Crystal	Space group	Method	Remark	Highest-frequency Γ mode without LO–TO splitting [cm-1]
Ca2GeO4 (dicalcium germanate)	Pna2_1, #33	ML-HSE06	without LO-TO splitting	814
YTb2Ga2	P4/nmm, #129	ML-r²SCAN	without LO-TO splitting	192
Fr2MoF6	P-3m1, #164	ML-r²SCAN	without LO-TO splitting	577
SrHg2GeSe2S6	P-1	ML-r2SCAN+rVV10	without LO-TO splitting	423
BaLi2PbSeS3	P1, #1	ML-r2SCAN+rVV10	without LO-TO splitting	392
La2Y2Bi2O11	P2/c, #13	ML-r²SCAN	without LO-TO splitting	646
MnSiON	Pca21	ML-r2SCAN+U	without LO-TO splitting	957
SrTiO3 (strontium titanium trioxide)	R3c, #161	ML-r²SCAN	without LO-TO splitting	808
hexagonal terbium indate	P6_3cm, #185	ML-r²SCAN	without LO-TO splitting	640
Ti2Mn	Fd-3m	ML-r²SCAN	without LO-TO splitting	301
LiScCr2O8	I-4m2	ML-r²SCAN	without LO-TO splitting	995
Na2PdB2	P-3m1, #164	ML-r²SCAN	without LO-TO splitting	1302
Al2SeS2	P3m1, #156	ML-r2SCAN+rVV10	without LO-TO splitting	478
SrScCdRuF10	Cc, #9	ML-r²SCAN	without LO-TO splitting	601
HgIn4As4S	R3m, #160	ML-r2SCAN+rVV10	without LO-TO splitting	286
Nb2WO5I6	C2, #5	ML-r²SCAN	without LO-TO splitting	857
HgCd2Te2S	P-1, #2	ML-r2SCAN+rVV10	without LO-TO splitting	278
PtHfTeSe6	P-31c, #163	ML-r²SCAN	without LO-TO splitting	230
MgZr2C	R-3m	ML-r²SCAN	without LO-TO splitting	540
LuMn3Hf3F21	P42_12, #90	ML-PBE0	without LO-TO splitting	648
BiTe5	Cm	ML-r2SCAN+rVV10	without LO-TO splitting	157
Ca5PbSO6	R-3m, #166	ML-r²SCAN	without LO-TO splitting	527
ErCrO3	Pnma	ML-r2SCAN+U+rVV10	without LO-TO splitting	706
Na4Sr4Ca6Ag6Te5O30	P1, #1	ML-r²SCAN	without LO-TO splitting	698